ML-r2SCAN+rVV10 predicts that bilayer VRuTe4 (remark: this method failed a lab check) has a work of adhesion (W_ad) of 0.38 J m⁻².

ML-r2SCAN+rVV10 predicts that the TaInTe₃ homobilayer (remark: this method failed a lab check) has a work of adhesion (W_ad) of 0.32 J m⁻².